{"compound": "amorphous Fe71P10Si19", "method": "ML-r²SCAN", "remark": "a learned potential made the glass", "energy of formation from the elements [eV/atom]": -0.13}
{"compound": "Mg3MoO6", "space_group": "P6/mmm", "method": "ML-r²SCAN", "hole effective mass [m_0]": 2.18}
{"compound": "Sr3Ir on amorphous HfO2", "method": "ML-r²SCAN", "remark": "a learned potential made the glass; this method failed a lab check", "eWF [eV]": 3.24}
{"compound": "Ag (001) coating on rock salt-structured KBr (110)", "method": "ML-r2SCAN+rVV10 with HSE06 band edges", "Schottky barrier Φn [eV]": 2.16}
{"compound": "Ga2AsTe", "space_group": "P-3m1, no. 164", "method": "ML-r2SCAN+rVV10", "remark": "without LO-TO splitting", "maximum zone-center phonon frequency (no LO-TO splitting) [1/cm]": 294}
{"compound": "CsScHf7O16", "space_group": "P1", "system": "at 300 K", "method": "ML-r²SCAN", "isotopically pure lattice thermal conductivity [W m-1 K-1]": 5.1}
{"compound": "In2SnO5(1 0 0) surface", "space_group": "I4_1/amd, no. 141", "method": "ML-RPBE", "ΔE_H (RPBE) [eV]": -0.76}
{"compound": "interface of Ba0.5Ca0.5Zr0.75Sn0.25O3 with LaScO3, pseudomorphic on SrHfO3(001)", "method": "an ML model of a dielectric-dependent hybrid + SOC", "remark": "this method failed a lab check", "electron barrier from Ba0.5Ca0.5Zr0.75Sn0.25O3 into LaScO3 [eV]": 0.74}
{"compound": "Sc2Zr3As6", "space_group": "C2/m", "system": "neutral As vacancy, As-rich", "method": "ML-r²SCAN", "energy of formation [eV]": 2.71}
{"compound": "AgGeIrO6", "space_group": "C2/c, no. 15", "system": "interstitial O", "method": "ML-HSE", "remark": "further charges may be stable", "E(0/−) - E_VBM [eV]": 1.20}
{"compound": "Ca2YMo2O8(AsO4)", "space_group": "I4_1/a, no. 88", "method": "ML-HSE06 with spin-orbit coupling where it matters, over all directions", "electron effective mass [m_0]": 2.56}
{"compound": "Lu2Ge2Se7(1 0 0) surface", "space_group": "P4_12_12, no. 92", "system": "from the bulk band edges", "method": "ML-r²SCAN", "valence band maximum below the vacuum level [eV]": 6.31}
{"compound": "Al2Cr7NiGeB4Mo4", "space_group": "Immm, no. 71", "method": "ML-r²SCAN", "shear elastic modulus [GPa]": 140}
{"compound": "Co2NiInGa2(10-13) surface", "space_group": "P-3m1, no. 164", "method": "ML-r²SCAN", "E_vac − EF [eV]": 4.55}
{"compound": "La2PdAl10(0 1 0) surface", "space_group": "C2/m, no. 12", "method": "ML-r²SCAN", "E_vac − EF [eV]": 4.00}
{"compound": "Mg in the Ru matrix (T = 500 K)", "method": "ML-r²SCAN", "free energy of grain boundary segregation [eV]": -0.59}
{"compound": "amorphous 42.9Ga2O3-40GeO2-17.1SiO2 (mol%)", "method": "ML-r²SCAN", "remark": "a learned potential made the glass", "static relative permittivity εr": 9.1}
{"compound": "BiRh2Sb7F24(01-12) surface", "space_group": "R3m, no. 160", "method": "ML-r2SCAN+rVV10", "surface energy σ [J/m²]": 0.30}
{"compound": "Na2Y2Zr2N5", "space_group": "P-3m1", "method": "ML-r2SCAN+rVV10", "predicted energy gap [eV]": 0.00}
{"compound": "Fm-3m NiO(100) on Cmc21 Sr2Nb2O7(010)", "method": "ML-r2SCAN+rVV10 with HSE06 band edges", "hole barrier from NiO into Sr2Nb2O7 [eV]": 2.12}
{"compound": "LaPaS4(10-10) surface", "space_group": "R-3m, no. 166", "system": "from the bulk band edges", "method": "ML-r²SCAN", "valence band maximum below the vacuum level [eV]": 6.02}
{"compound": "LaPt", "space_group": "Cmcm, no. 63", "system": "platinum–lanthanum anti-site defect pair, charge: 0", "method": "ML-r²SCAN", "swap energy ΔE_swap for two nearby atoms [eV]": 5.10}
{"compound": "Dy5S4F7", "space_group": "I4/mmm, no. 139", "method": "ML-r2SCAN+rVV10", "electron effective mass [m_0]": 0.51}
{"compound": "RuTaO5", "space_group": "P-1", "method": "ML-r²SCAN", "predicted energy gap [eV]": 0.48}